Estimates, from a fitted model

# ML-estimated melting point T_m [K]; ML-estimated bulk modulus [gigapascals]; ML-estimated volume per atom V₀ [Å^3]; ML-estimated Debye θ [K]; ML-estimated isotropic shear modulus [GPa]
In2PrP3: 1300, 72, 23.8, 290, 34.5
TbErAl2Si2Ir3: 2000, 162, 16.86, 318, 76
Cs2GeBr6: 760, 11.7, 34.2, 121, 6.1
LuCeCl6: 1000, 32.1, 26.9, 208, 15.0
BaB2Te6: 1000, 21.8, 30.5, 155, 10.8
Te2BiI3Se2: 620, 18.5, 35.4, 123, 8.6
AlSi3: 1000, 88, 18.15, 522, 49.5
Co3Cs3B2Br15: 620, 12.4, 32.1, 123, 5.9
Fe2V: 1700, 203, 11.98, 494, 91
PbCs2I6: 770, 10.5, 45.8, 95.7, 5.3
NiIr2Sb: 1700, 226, 14.47, 265, 76
GdRb3Cl6: 1000, 17.4, 34.2, 168, 8.3
lutetium bromide: 1200, 17.7, 33.2, 136, 9.2
HfY (Im-3m): 1900, 61, 27.3, 209, 30.4
rhombohedral Tl3PS3 (R3m): 640, 21.2, 26.1, 119, 6.2
ZrEr2: 1700, 54, 28.0, 207, 28.7